A fitted model's guesses for possibly hypothetical materials (not calculations)

ML-DFT (r2SCAN) predicts that BaMgZnY2 in I-4m2 has an RMS Fermi velocity of 2.79 ×10⁵ m/s.
ML-r2SCAN+rVV10 gives Fd-3m LaMg2(111) on P63/mcm Ti5Si3(0001) a shortest interfacial contact distance of 2.74 Å.
ML-DFT (r2SCAN) predicts that ThTi₃N₄ in R3̄m has a V/N of 11.3 Å^3/atom.
ML-DFT (r2SCAN) gives Zr₅Bi₃Co in P6₃/mcm a percentage of solar radiation absorbed by an opaque slab of 46.1 %.
ML-DFT (r2SCAN) gives Ti2Ga2N3 in R-3m a D(E_F) of 0.302 per eV per atom.
ML-DFT (r2SCAN) predicts that Ni2Li2Cd3 in C2/m has a free-carrier plasma energy without interband screening of 5.26 eV.
ML-r2SCAN shifted to the HSE06 gap gives Rb₂AlP₃O₁₀ in P2₁/c a refractive index at a wavelength of 589 nm of 1.54.
ML-r2SCAN+rVV10 predicts that amorphous Sb19Ge8Se73 (remark: a learned potential made the glass) has a CN_avg of 2.4.
ML-DFT (r2SCAN) predicts that Ba2Ca3Zn4 in P21/c has a N(E_F) including spin-orbit coupling of 0.80 per eV per atom.
ML-r2SCAN+rVV10 predicts that CdZn₂I₅ in C2/c has an E_coh with spin-orbit coupling of 1.85 eV atom⁻¹.
ML-r2SCAN+U gives RbNa₂CeBr₆ in R3̄ a magnetic moment of 0.121 μB/atom.
ML-DFT (r2SCAN) gives La3Mo3Mn in P21/m a reflectance (λ = 633 nm) of 59.6 %.
ML-r2SCAN+SOC gives Sr₂ZnCdTe₄ in Pmna a SOC-induced conduction-band spin splitting of 0.0 meV.
ML-r2SCAN+U predicts that RbVCl3 in Pm-3m (at 300 K) has a median v_g of heat-carrying phonons of 2.33 km/s.
ML-DFT (r2SCAN) gives Al3O3(PO4) in R3m a density-of-states mass m_d* for holes of 6.7 mₑ.
ML-DFT (r2SCAN) gives K₂Ga₂O(BO₃)₂ in P2₁/c an electron effective mass m_n* (density of states) of 0.52 mₑ.
ML-DFT (r2SCAN) predicts that Ti2NiIr9 in P4/mmm has an elastic modulus c33 of 487 GPa.
ML-DFT (r2SCAN) predicts that Zr₄S₅N₂ in I4cm has a maximum thickness-shear-mode (TSM) coupling coefficient k² of 0.2 %.
ML-DFT (r2SCAN) gives Ba₃Zr₂O₇ in Fmm2 an integrated IR intensity (strongest peak) of 2394 km/mol.
ML-DFT (r2SCAN) predicts that Cs₂CdSnSe₂S₂ in C2/c has a V/N of 34.6 Å^3/atom.
ML-r2SCAN+U gives La₃NbO₅(OH)₃ in P2₁/m a vibrational free energy at 298 K of 74 meV atom⁻¹.
ML-DFT (r2SCAN) predicts that GeRuS in Pmn2₁ has a magnitude of the hydrostatic piezoelectric coefficient d_h of 3.44 pC/N.
ML-DFT (r2SCAN) predicts that Nb₂Ir₃ in I4/mmm has a cohesive energy E_c of 7.40 eV atom⁻¹.
ML-DFT (r2SCAN) gives CaY7Ti16Pd8 in P4/mmm an interband ε_2 at 1.5 eV of 28.4.